crystal	space group	case	method	remark	result
InAs/a-Zr$_{0.6}$Dy$_{0.4}$O$_{1.8}$ interface	-	-	ML-r2SCAN with hybrid band edges	a learned potential made the glass; this method failed a lab check; 4f levels left out	electron barrier height 3.10 eV
MgSc$_{2}$Se$_{4}$ (magnesium scandium selenide)	P2$_{1}$/c, no. 14	pair of Mg_Se and Se_Mg antisite defects, charge: 0	ML-r2SCAN+rVV10	-	close anti-site pair energy 5.42 eV
hexagonal ScTe (10$\bar{1}$0) grown on rhombohedral Ge$_{4}$As$_{2}$Te$_{7}$ (0001)	-	-	ML-r2SCAN+rVV10	this method failed a lab check	separation work 0.28 J/m2
CuScO(TaO$_{4}$)	Pnma, no. 62	neutral V$_\text{Cu}$, under copper-rich conditions	ML-r²SCAN	-	formation energy 2.74 eV